Estimates, from a fitted model

Table. ML-estimated Debye temperature [K].
LaNi4Ir: 340
DyPt₂B: 250
LiV2Ga: 410
Zr₆Al₁₆Rh₇: 410
Y2MgSi2: 450
Hf₃Si₄As₄: 400
BiBr4 (C2/m): 110
AgCr₂P₂: 340
Zr₂Ni₀.₅₇Fe₀.₄₃: 230
YbRh3B2: 410
Mo₂TiCoSb₂: 340
MgAs: 320
Os₀.₉₅Ir₀.₀₅ (P6₃/mmc): 470
Fe₂SiO₅: 600
ZnPrPt: 200
Tl₂WO₄: 150
TiHf₀.₆₆₅Co₀.₅Sb₀.₈As₀.₂: 320
YTi₆Ge₆: 480
HfIrGe: 290
Na0.75Sr0.25BiO3: 340
YZn₁₁: 370
MnRh4S8: 320
Cu₃SnIr: 280
Co(BiO3)2 (P42/mnm): 350